These calculated values have been blurred a little, so none is exact.

Modelling Sn on Ga's site next to interstitial F in wurtzite GaN (P63mc) (remark: F_i can rearrange into a lower defect) with approximate HSE06, one finds that the association energy (Fermi energy at the valence band edge, isolated defects minus complex) is about -0.70 eV.
In the case of the C–S complex (C_Si–S_Si) in diamond cubic Si, the association energy (Fermi energy at the conduction band edge, isolated defects minus complex) from approximate HSE06 is about 1.47 eV.
The entry for the Ga–K complex (Ga_Si–K_i) in α-quartz SiO2 (P3221, #154) records the approximate PBE0 association energy ((Ga_Si-K_i) (q = 0) from Ga_Si (q = -1) + K_i (q = +1), isolated defects minus complex) as about 1.50 eV.
At the approximate HSE06 level, the association energy (Fermi energy at the conduction band edge, isolated defects minus complex) for the Ge–F complex (Ge_Ga–F_i) in wurtzite GaN (remark: F_i can rearrange into a lower defect) is 0.31 eV.
Note on S on N's site next to a vacancy of N in BN (F-43m) (remark: S_N–v_N(0) can rearrange into a lower defect; S_N–v_N can rearrange into a lower defect; v_N can rearrange into a lower defect): association energy ((S_N-V_N) (q = 0) from S_N (q = +1) + V_N (q = -1), isolated defects minus complex) with approximate HSE06 is 2.61 eV.
Approximate HSE06 puts the association energy ((Sr_Hf-Ta_Hf) (q = -4) from Sr_Hf (q = -2) + Ta_Hf (q = -2), isolated defects minus complex) for the Sr–Ta complex (Sr_Hf–Ta_Hf) in polar orthorhombic HfO2 (Pca21, #29) (remark: some electrons of Sr_Hf–Ta_Hf(-4) may be the host's own) at -0.1 eV.
For the O–vacancy complex (O_N–V_N) in wurtzite AlN, the association energy (Fermi energy at mid-gap, isolated defects minus complex) at the approximate HSE06 level of theory is -0.21 eV.
